Machine-learning estimates, not calculations

When the lead(001)/rock salt-structured titanium carbide (110) interface is calculated with ML-r²SCAN+rVV10 (remark: this method has passed no lab check, and failed one on pairs that react), the interfacial cleavage energy is 1.9 J/m^2.
When the titanium aluminide (101)/boron nitride (0001) (layered boron nitride type) interface is calculated with ML-r²SCAN+rVV10 (remark: this method failed its lab check), the interfacial cleavage energy is 0.3 J/m^2.
When nickel monoaluminide (110) grown on lanthanum tristannide (110) is calculated with ML-r²SCAN+rVV10, the work of separation (WoS) is 1.7 J/m^2.
When nickel monoboride (010) grown on YAg(111) is calculated with ML-r²SCAN+rVV10, the work of separation (WoS) is 2.7 J/m^2.
When LiAlSi(110) grown on gallium antimonide (100) is calculated with ML-r²SCAN+rVV10, the work of separation (WoS) is 0.9 J/m^2.
When Ta2Te3(20-1) grown on silver thioarsenate (010) is calculated with ML-r²SCAN+rVV10 (remark: this method failed a lab check: work of separation), the work of separation (WoS) is 0.3 J/m^2.
When Fm-3m KBr(110) on C2/c LuNbO4(110) is calculated with ML-r²SCAN+rVV10, the work of separation (WoS) is 0.8 J/m^2.
When Ca3SnO(100) grown on silica(001) [P41212] is calculated with ML-r²SCAN+rVV10, the work of separation (WoS) is 1.9 J/m^2.
We ran ML-r²SCAN+rVV10 on the lead(001)/indium oxide (01−12) (corundum type) interface (remark: this method failed a lab check: a work of adhesion's change between two substrates) and found that its interfacial cleavage energy is 0.9 J/m^2.
When tetragonal zirconia(100) grown on strontium fluoride (110) is calculated with ML-r²SCAN+rVV10, the work of separation (WoS) is 1.1 J/m^2.
We ran ML-r²SCAN+rVV10 on Pt(111) on MoSi2(101) (molybdenum disilicide structure) (remark: this method has passed no lab check, and failed one on pairs that react) and found that its interfacial cleavage energy is 4.5 J/m^2.
When dysprosium(10-11) grown on Ta2AlC(0001) is calculated with ML-r²SCAN+rVV10, the work of separation (WoS) is 3.4 J/m^2.
When F-43m BeTe(110) on Pnma SrHfO3(001) is calculated with ML-r²SCAN+rVV10, the work of separation (WoS) is 1.8 J/m^2.
When rhodium(110) grown on aluminum fluoride (01-12) is calculated with ML-r²SCAN+rVV10 (remark: this method failed a lab check: work of separation), the work of separation (WoS) is 0.4 J/m^2.
We ran ML-r²SCAN+rVV10 on Im-3m Nb(100) on Pbam Ca2SnO4(010) (remark: this method failed a lab check: work of separation) and found that its work of separation (WoS) is 3.5 J/m^2.
We ran ML-r²SCAN+rVV10 on trinickel diselenide (10-11) grown on cubic zinc sulfide (110) (remark: this method failed a lab check: work of separation) and found that its work of separation (WoS) is 0.4 J/m^2.
When Ti2AlC(0001) grown on Y2MoO6(010) is calculated with ML-r²SCAN+rVV10 (remark: this method failed a lab check: work of separation), the work of separation (WoS) is 4.1 J/m^2.
We ran ML-r²SCAN+rVV10 on R-3m CuRhO2(10-14) on Cmc21 Ag2GeS3(100) and found that its work of separation (WoS) is 0.9 J/m^2.
When barium calcium tungstate (110) grown on lead selenide (100) is calculated with ML-r²SCAN+rVV10, the work of separation (WoS) is 1 J/m^2.
We ran ML-r²SCAN+rVV10 on Pm-3m TbHg(100) on Pnma Ca3SiO(001) (remark: this method failed a lab check: work of separation) and found that its work of separation (WoS) is 1.6 J/m^2.
We ran ML-r²SCAN+rVV10 on ThNi2(0001) grown on gallium arsenide (111)B (remark: this method failed a lab check: work of separation) and found that its work of separation (WoS) is 3.1 J/m^2.
We ran ML-r²SCAN+rVV10 on I41md NbP(101) on I4/mcm BaTe2(101) (remark: this method failed a lab check: work of separation) and found that its work of separation (WoS) is 1.7 J/m^2.
We ran ML-r²SCAN+rVV10 on Pm-3m NbO(110) on Fddd Sc2S3(001) (remark: this method failed a lab check: work of separation) and found that its work of separation (WoS) is 1.6 J/m^2.
When Pm-3m LuMg(100) on Fm-3m RbBr(100) is calculated with ML-r²SCAN+rVV10 (remark: this method failed a lab check: work of separation), the work of separation (WoS) is 0.3 J/m^2.